Estimated by a model fitted to DFT

diamond cubic Si [Fd-3m], Bi substituting for Si next to a Na_i interstitial | ML-HSE06 | Fermi-level-dependent binding energy at the conduction band's bottom: 0.18 eV
HfZrO4 [Pc], complex of the Ti_Zr substitutional defect and S occupying one O site at nearest-neighbour separation, an ordered alloy | ML-predicted HSE06 | binding energy for S_O(0) + Ti_Zr(0) → S_O–Ti_Zr(0): 0.69 eV
wurtzite GaN, Cr_i defect in the first coordination shell of the Be_Ga substitutional defect | ML-estimated HSE06 | pair binding energy at total charge 0: 1.42 eV
monoclinic ZrO2 [P21/c], single Be interstitial immediately neighbouring one Y atom in place of a host Zr atom | ML-HSE06 | pair binding energy (Y_Zr(-1) + Be_i(0) → Y_Zr–Be_i(-1)): 0.16 eV
bulk 2H-MoS2, Ga_Mo substitutional defect next to substitutional O on the S site | estimated HSE06 | neutral complex dissociation energy: 0.31 eV
InGaZnO4 [P2/m], substitutional Sr on the Zn sublattice beside Se at an O site, an ordered alloy | ML-estimated HSE06 | binding energy (positive if they attract) (Se_O(+1) + Sr_Zn(0) → Se_O–Sr_Zn(+1)): 0.24 eV
β-Si3N4, C_N-Sn_Si pair | estimated HSE06 | binding energy associated with C_N(-1) + Sn_Si(-2) → C_N–Sn_Si(-3): -1.09 eV
cubic diamond (C), Te-on-C substitution with interstitial F as its nearest neighbour | estimated HSE06 | binding energy (attraction positive) for Te_C(+1) + F_i(-1) → Te_C–F_i(0): 1.67 eV
4H-SiC [P63mc], Hf_C substitutional defect adjacent to C at an interstitial site | ML-predicted HSE06 | binding energy of the complex formed via Hf_C(0) + C_i(0) → Hf_C–C_i(0): 1.4 eV
rutile SnO2, extra H atom between lattice sites and the Fe_Sn substitutional defect side by side | ML-estimated HSE06 | binding energy, neutral complex from neutral partners: 0.23 eV
wurtzite AlN [P63mc], La substituting for Al beside a Be_Al substitution | ML-estimated HSE06 | binding energy for E_F pinned at the valence band's top: 0.9 eV
diamond-cubic Ge [Fd-3m], In on Ge's site next to Si on Ge's site | ML-HSE06 | Fermi-level-dependent binding energy at the valence band's top: 0 eV